Estimates, from a fitted model

Columns: ML-estimated band gap [eV]; ML-estimated Debye θ [K]
PtBr2, 1.9, 120
Cd1.125Hg6.375As4Cl6, 1.9, 150
BaIrMo2O9, 1.5, 270
MnIn₄I₆ [#128], 2.2, 120
Ni₀.₈Ca₀.₂O, 3.3, 570
Li₃ZrIn₃SeS₇, 2.3, 270
Sr₁.₅Ca₀.₅Fe₂O₅, 2.1, 460
Cd₀.₀₈Hg₀.₉₂Te, 0.16, 140
Ag3SeCl0.52I0.48, 0.9, 140
Ag₂HgSi₀.₈₅Ge₀.₁₅Se₄, 1.5, 170
Ca₀.₉₅Hf₀.₀₅C₂, 2.7, 320
GeS₀.₉O₀.₁, 1.7, 270
Cd₃AsSe₄Cl, 2.2, 180
K₄Li₆VAs₃O₁₅, 3.8, 400
CsHf₀.₂₂W₁.₇₈O₆ [#227], 3.4, 290
KCaSbP2S7, 2.7, 230
LiSrPO₄, 7.7, 480
K3Ga2ReI8O28, 2.9, 240
Sr₀.₀₆Eu₀.₉₄Cd₂Sb₂, 0.51, 180
GaSe₀.₆₂Te₀.₃₈, 1.8, 200
Ca2HfSO6, 5.1, 420
Ba₂HgTeO₆, 2.6, 310
Eu₂SO₄, 2.5, 340
CaSnPt₂O₆, 1.4, 360